Estimates for ideal, clean interfaces

Task: estimate the ML-predicted r2SCAN+rVV10 result for fcc Au(100) on top of orthorhombic Sr₃P₄(010) (remark: this method failed a lab check: work of separation).
Answer: work of separation per unit area 1.4 J m-2

Task: estimate the ML-predicted r2SCAN+rVV10 result for hexagonal Co(0001) on top of tetragonal Zr₃GeO₈(001) (remark: this method failed a lab check: work of separation).
Answer: work of separation per unit area 1.4 J m-2

Task: estimate the ML-predicted r2SCAN+rVV10 result for cubic SrCl₂(111) on top of cubic CdS(100).
Answer: work of separation per unit area 0.3 J m-2

Q: What does ML-predicted r2SCAN+rVV10 give for orthorhombic NiSi(001) on top of A15 Nb₃Au(100)?
A: The work of separation per unit area is 4.2 J m-2.

Task: estimate the ML-predicted r2SCAN+rVV10 result for cubic La(100) on top of orthorhombic FeAl₆(001).
Answer: work of separation per unit area 2.5 J m-2

Q: What does ML-predicted r2SCAN+rVV10 give for trigonal BaSb₂O₆(112̄0) on top of tetragonal La₂Pd₂O₅(110)?
A: The work of separation per unit area is 1.4 J m-2.

Q: What does ML-predicted r2SCAN+rVV10 give for La(001) bonded to MgB₂(101̄1) (remark: this method has passed no lab check, and failed one on pairs that react)?
A: The interface separation energy is 2.3 J m-2.

Q: What does ML-predicted r2SCAN+rVV10 give for I4/mmm VNi3(001) on Pm-3m ThTe(100)?
A: The work of separation per unit area is 4.2 J m-2.